Within ML-DFT (r2SCAN), La2Rh3SiSn4 (P-1) is found to have a density of 8.15 g/cm³. Within ML-r2SCAN+rVV10, Sb2Sn6Se9 (Cmcm) is found to have a distance to the next valence band of 0.041 eV. Within ML-DFT (r2SCAN), Ni2Bi (Fd-3m) is found to have a hydrostatic bulk modulus of 128 GPa. Within ML-DFT (r2SCAN), TiPdIr (P-6m2) is found to have a colour CIELAB (L*) of 81.4. Within ML-r2SCAN+rVV10 shifted to the HSE06 gap, K3LaBi2Te6 (C2/m) is found to have a direct absorption at 589 nm of 0.0 per μm. Within ML-r2SCAN shifted to the HSE06 gap, As2O(SeO4)2 (P-1) is found to have a direct absorption at 589 nm of 0.0 per μm. LaInO2 (R3m) was studied in ML-hybrid DFT (HSE06), where its predicted least direct gap equals 2.49 eV. Ra2N2S (C2/c) was studied in ML-r2SCAN+rVV10, where its Debye temperature equals 217 K. Within ML-DFT (r2SCAN), Ca3Al2InCu2Ag (I4/m) is found to have a reflectance (650 nm) of 64.4 %. Within ML-DFT (r2SCAN), LaY7Ga8Cu4Ag4 (P-3m1) is found to have a unscreened plasma energy of free electrons of 2.72 eV. LaV3O7 (Pnma) was studied in ML-PBEsol+U, where its reflectance below the gap equals 0.165. V_Fe^0 in Ir2Fe11 (I-43m) (iron-rich environment) was studied in ML-DFT (r2SCAN), where its unrelaxed formation energy equals 1.78 eV. Ti2Ni4GeSb3 (Pc) was studied in ML-DFT (r2SCAN), where its states at Fermi level equals 0.488 per eV per atom. Hf5Ge2Te2 (Cmce) was studied in ML-DFT (r2SCAN), where its interband ε2 (2 eV) equals 15.9. CsGdW2O8 (I4/mmm) (T = 300 K) was studied in ML-DFT (r2SCAN), where its lattice thermal conductivity in 100 nm grains equals 1.44 W/(m K). Within ML-HSEsol, Fr2Y4Pb2AuBr11 (P-1) is found to have a predicted band gap with spin-orbit coupling of 1.54 eV. HfMg4P4 (P-3m1) was studied in ML-r2SCAN+rVV10, where its volume equals 19.8 Å³/atom. a film of I-42m Cu2CdGeTe4 (001) on P6_3mc GaN (11-20) was studied in ML-r2SCAN+rVV10, where its interface dipole equals -0.36 eV. Within ML-r2SCAN+rVV10, P42/nmc Nb4O5(100) on Pnma YScO3(100) is found to have an interface dipole of 1.19 eV. O_i in protactinium(V) oxide (Pa2O5) (C2/c) (Δμ at the growth limit of lowest defect ΔHf) was studied in ML-r2SCAN with HSE06 band edges (remark: further charges may be stable), where its formation energy with Fermi level at valence band top (charge 0) equals 2.34 eV. Within ML-DFT (r2SCAN), Ba3IrO5 (Immm) is found to have a least unscreened plasma energy over polarisations of 0.10 eV. C4H14MgN2O10As2 (P21) was studied in ML-r2SCAN+rVV10, where its minimum lattice thermal conductivity equals 1.31 W/(m K). Within ML-DFT (r2SCAN), IrTc8Mo4 (R-3m) is found to have a cohesive energy with spin-orbit coupling of 6.05 eV/atom. Ca5Zn5FePdO12 (P1) was studied in ML-r2SCAN and HSE06, where its total infrared intensity equals 13779 km/mol.